# A fitted model's guesses

crystal  symmetry  case  functional  remark  result
CsAgAl2TiSi3O12  P21  -  ML-r²SCAN  -  crystallographic density Dx 3.39 g/cc
Zr4CSb2Sn  P-3m1  -  ML-r²SCAN  -  minimum plasma energy ħω_p 2.43 eV
AgInGeS4  I-4  -  ML-r2SCAN+rVV10 and r2SCAN  -  largest piezoelectric shear constant d 17.1 pC/N
ScCu6Zn  P4/mmm  -  ML-r²SCAN  -  visible light transmittance of a 10 nm film 27.2 %
Sc2BiGaO6  P21/c  -  ML-r²SCAN  -  normal-incidence reflectance below the band gap 0.152
Zn2BeO3  Imm2  -  ML-r2SCAN + spin-orbit coupling  -  spin-splitting coefficient α for conduction electrons 0.0575 eV Å
CdZnSe2  P-4m2  neutral Cd vacancy, Cd-rich  ML-r²SCAN  -  change in net magnetic moment 0.00 μ_B
Y2AuTi3  Fmmm  -  ML-r²SCAN  -  interband ε2 at 1.5 eV 28.1
Pt5Ge4  I4/m  -  ML-r²SCAN  probably metallic, and in good metals electrons carry most of the heat  minimum lattice thermal conductivity 0.615 W m⁻¹ K⁻¹
Y3Mg3RuPt2  P-62m  -  ML-r²SCAN  -  plasmonic figure of merit −ε′/ε″ at 633 nm 0.27
Rb2PtF6  Fm-3m  -  ML-HSE06  -  predicted spin-orbit-corrected direct band-gap energy 4.87 eV
hexagonal AlN(11-20)/tetragonal AgAlS2(103) heterojunction  -  -  ML-r2SCAN+rVV10 with HSE06 band edges  -  CBO (AlN − AgAlS2) 1.28 eV